ML-r2SCAN meta-GGA predicts that orthorhombic Al6Zn3Mo4W in Aem2, no. 39 has an elastic constant C66 of 116.5 GPa.
ML-r²SCAN with spin–orbit coupling gives orthorhombic BaLa2S4 in Cmcm, no. 63 a spin-splitting parameter α of the valence band of 0.0000 eV Å.
ML-r²SCAN+rVV10 predicts that rhombohedral Zr6InSiSnS3 in R3, no. 146 has a reflectivity for light of wavelength 450 nm of 47.0 %.
ML-r²SCAN+rVV10 predicts that La2In3ReTe6 in C2/m has a Fermi-surface rms average of vF of 2.48 ×10⁵ m/s.
ML-r2SCAN meta-GGA predicts that hexagonal MgTi2Zr3 in P-6, no. 174 has an atomic volume of 21.1 A^3/atom.
ML-r2SCAN meta-GGA predicts that rhombohedral Ca2Cd(BO3)2 in R-3m, no. 166 has a hole Fröhlich coupling constant of 4.8.
ML-r2SCAN meta-GGA predicts that monoclinic LiCoSb2S3O2 in Pm, no. 6 has a F_vib(298 K) of 5 meV per atom.
ML-r²SCAN+U and HSE06 predicts that rhombohedral LaMo3(PO3)4 in R32, no. 155 has a total infrared absorption intensity of 17422 km/mol.